Properties predicted by machine learning for materials that may not exist (not simulated directly)

Crystal & Space group & Method & Remark & Top optical phonon [cm-1] \\
\hline
SrAu$_{2}$O$_{2}$ & I4$_{1}$/amd, no. 141 & ML-r²SCAN & without LO-TO splitting & 566 \\
ScCrF$_{5}$ & Pnma, no. 62 & ML-PBEsol+U & without LO-TO splitting & 617 \\
La$_{6}$Sc$_{4}$Ag$_{8}$Pd & Pm, no. 6 & ML-r²SCAN & without LO-TO splitting & 192 \\
ScZn3AgHg3S8 & P-1 & ML-r²SCAN & without LO-TO splitting & 359 \\
Gd$_{3}$NbO$_{7}$ & P$\bar{1}$, no. 2 & ML-r²SCAN & without LO-TO splitting & 828 \\
Ba$_{3}$TlS$_{4}$Cl & Pnma, no. 62 & ML-r²SCAN+rVV10 & without LO-TO splitting & 341 \\
BeSiPb$_{2}$O$_{4}$ & P$\bar{1}$, no. 2 & ML-r²SCAN & without LO-TO splitting & 1040 \\
ScIn$_{3}$Te$_{5}$Se & Pnma, no. 62 & ML-r²SCAN & without LO-TO splitting & 245 \\
C$_{14}$H$_{14}$Cu$_{2}$Cl$_{2}$N$_{4}$ & P$\bar{1}$, no. 2 & ML-r²SCAN+rVV10 & without LO-TO splitting & 3284 \\
Rb$_{2}$Pd$_{3}$PtO$_{6}$ & R$\bar{3}$m, no. 166 & ML-r²SCAN+U & without LO-TO splitting & 615 \\
KSr3VO6 & R-3c & ML-r²SCAN & without LO-TO splitting & 651 \\
Ag2AuCrF6 & C2/m & ML-r²SCAN & without LO-TO splitting & 568 \\